ML estimates for known or invented materials (not simulated directly)

formula  method  remark  formation energy [eV/atom]
melt-quenched amorphous aluminum silicon oxynitride (Si/(Al+Si) = 0.12, N/(N+O) = 0.54)  ML-r²SCAN+rVV10  a learned potential made the glass  -2.13
melt-quenched amorphous Fe0.34Co0.17B0.38P0.11  ML-r2SCAN  a learned potential made the glass  -0.06
melt-quenched amorphous silicon yttrium aluminum oxynitride (Y/(Si+Y+Al) = 0.11, Al/(Si+Y+Al) = 0.09, N/(N+O) = 0.4)  ML-r²SCAN+rVV10  a learned potential made the glass  -2.25
amorphous Al84In16 oxide  ML-r²SCAN+rVV10  a learned potential made the glass  -2.96
melt-quenched amorphous Al0.62Se0.38  ML-r²SCAN+rVV10  a learned potential made the glass  -0.50
melt-quenched amorphous Sn0.53Ga0.39Zn0.08O1.72  ML-r²SCAN+rVV10  a learned potential made the glass  -1.82
melt-quenched amorphous lanthanum gallium oxynitride (Ga/(La+Ga) = 0.06, N/(N+O) = 0.08)  ML-r²SCAN+rVV10  a learned potential made the glass  -3.37
amorphous Si91N9 at 2.413 g/cm³  ML-r²SCAN+rVV10  a learned potential made the glass  0.12
amorphous Ti50La31Ni19 oxide  ML-r²SCAN+rVV10  a learned potential made the glass  -3.31
melt-quenched amorphous In0.5Sn0.46Zn0.04Ox  ML-r²SCAN+rVV10  a learned potential made the glass  -1.76
melt-quenched amorphous P0.41Hf0.35Zr0.24O2.21  ML-r²SCAN+rVV10  a learned potential made the glass  -3.18
melt-quenched amorphous Pb0.16Sb0.11Se0.28S0.45  ML-r²SCAN+rVV10  a learned potential made the glass  -0.11
amorphous Al66Sr18La16 oxide  ML-r²SCAN+rVV10  a learned potential made the glass  -3.34
melt-quenched amorphous Ge0.37Te0.13S0.5  ML-r²SCAN+rVV10  a learned potential made the glass  -0.19
a-W0.49Ta0.36Ni0.15  ML-r2SCAN  a learned potential made the glass  0.22
melt-quenched amorphous Zn0.63Si0.21W0.16O1.53  ML-r²SCAN+rVV10  a learned potential made the glass  -2.10
melt-quenched amorphous Si0.58Zr0.28Ti0.14O2  ML-r²SCAN+rVV10  a learned potential made the glass  -3.18
melt-quenched amorphous Al0.56Hf0.36Y0.08O1.68  ML-r²SCAN+rVV10  a learned potential made the glass  -3.47
amorphous Ta53Ti35Bi12 oxide  ML-r²SCAN+rVV10  a learned potential made the glass  -2.97
melt-quenched amorphous Ge0.12As0.47Se0.41  ML-r²SCAN+rVV10  a learned potential made the glass  -0.03
amorphous Ni33Si29P26Ti12 oxide  ML-r²SCAN+rVV10  a learned potential made the glass  -2.55
melt-quenched amorphous Sb0.05Se0.9S0.05  ML-r²SCAN+rVV10  a learned potential made the glass  0.07
a-Fe0.73Si0.04B0.23  ML-r2SCAN  a learned potential made the glass  -0.01
a-W0.69Ni0.31  ML-r2SCAN  a learned potential made the glass  0.30